Estimates from a network trained on simulations for materials that may not exist:

orthorhombic LiHf2N3 (Immm, No. 71) / ML-r²SCAN / average electron effective mass 0.33 mₑ
monoclinic Rb2NaCeBr6 (P21/c, No. 14) / ML-r2SCAN+rVV10 / average electron effective mass 48 mₑ